# Values estimated by a neural network for possibly hypothetical materials (not calculations)

[ML-r2SCAN+rVV10] amorphous aluminum sodium silicon hafnium oxide (Al0.33Na0.32Si0.2Hf0.15O1.355) (remark: a learned potential made the glass): energy of formation = -3.04 eV atom⁻¹